Properties predicted by machine learning for materials that may not exist (not first-principles results):

Formula; Space group; Functional; Remark; Result
In₀.₁₈₇₅Al₀.₀₆₂₅Ga₀.₇₅As/Al₀.₁₂₅Ga₀.₈₇₅As₀.₉₃₇₅Sb₀.₀₆₂₅ heterostructure, strained to InAs₀.₆₈₇₅Sb₀.₃₁₂₅ (001); -; ML-HSE06 with spin–orbit coupling; this method failed a lab check; conduction band offset ΔEc (positive if lower in the first layer) 0.12 eV
Ti₅Mg₆Hf₁₀Si₃B₁₇; Cm; ML-GGA-PBEsol; -; bulk modulus K 140 GPa
C₃₀H₃₀N₆O₄; P-1; ML-r2SCAN+rVV10; -; formation energy per atom -0.11 eV atom⁻¹
TiCuK₂O₄; P-3; ML-r2SCAN+U; without LO-TO splitting; highest optical phonon frequency at Γ 796 cm^-1